amorphous Hf68Zr25Sc7 oxynitride with 38% N
functional: ML-r2SCAN
remark: a learned potential made the glass
DC dielectric constant: 25

MgMnO5P (space group #9)
functional: ML-r2SCAN+U and HSE06
ε_s: 10

cubic Si(100)/tetragonal LaOF(001) interface
functional: ML-r2SCAN+rVV10 with HSE06 band edges
valence band offset (Si relative to LaOF): 3.3 eV

ordered BeSn0.5Si0.5N2(114) slab (space group #115)
functional: ML-r2SCAN
E_vac − E_VBM: 5.5 eV

Sc2SrS4 (space group #11), Co atom occupying a Sc lattice site
functional: ML-HSE06
remark: further charges may be stable
E(+1/0) - E_VBM: 0.0 eV

P42/mnm IrO2(101) on Pna21 ZnSiN2(010)
functional: ML-r2SCAN+rVV10 with HSE06 band edges
remark: this method failed a lab check
n-SBH: 2.9 eV

N-terminated diamond(001)–LaPt5 interface
functional: ML-r2SCAN with HSE06 band edges
remark: this method failed a lab check
n-SBH: 3.4 eV

Li7AsO2 (space group #227)
functional: ML-r2SCAN
ε_s: 14